Formula  Space group  Theory  Δn
Ca2HfPtO6  P21/c  ML-HSE06  0.03
Sr2CN2Br2  #12  ML-r2SCANh, of the electrons alone, at long wavelengths  0.19
MoZnSr2O6  #87  ML-r2SCAN  0.00
ordered Cd0.125Zn0.875Se  #216  ML-HSE06  0.00
CoAl2SnO6  R3  ML-r2SCAN+U and HSE06  0.03
Sc12SrO19  #186  ML-HSE06  0.03
NbYO4  #36  ML-r2SCANh, of the electrons alone, at long wavelengths  0.09
Ga4Sr3O9  #35  ML-r2SCAN, of the electrons alone, at long wavelengths  0.02
MnAc2O4  #139  ML-r2SCAN+U and PBEsol+U  0.05
Sr3CaSe4  Cmmm  ML-HSE06  0.00
Zn2P2O7  #12  ML-HSE06, of the electrons alone, at long wavelengths  0.03
Mo2Fe6Ca6Ra3O22  #12  ML-HSE06  0.16
Hg2SiSe2S2  #5  ML-HSE06  0.20
Ba3Ge6O12Br2  P-3  ML-HSE06  0.03
Rb7GaO5  Pmn21  ML-HSE06  0.01
SnGa2BeAs4  #121  ML-r2SCAN  0.04
Be6Sm6Si3As2S18  #55  ML-HSE06  0.05
MgCsBO3  #147  ML-r2SCAN  0.04
PbV2O6  P-31m  ML-r2SCAN+U and HSE06  0.12
Hg2BaO2F2  #127  ML-HSE06  0.12
MoNO4  #20  ML-HSE06  0.32
BaCa2CoO5  I4/mcm  ML-HSE06  0.11
Ca2GeSiN4  Pmn21  ML-r2SCAN  0.11
Sc3Ga5O12  Pm  ML-HSE06  0.04
MnV9TeN7O35  P-1  ML-HSE06  0.25
Y3La5O12  #24  ML-r2SCAN  0.00
W2InNaO8  #164  ML-HSE06  0.06
LiYTeSe  I212121  ML-r2SCAN and r2SCAN+rVV10  0.08
AuRbF4  #71  ML-HSE06  0.15
Ga2ZnTe4  #111  ML-r2SCAN and r2SCAN+rVV10  0.03
ZnRb2F4  #62  ML-HSE06  0.01
Sc2Al2ZnO7  #2  ML-r2SCAN  0.05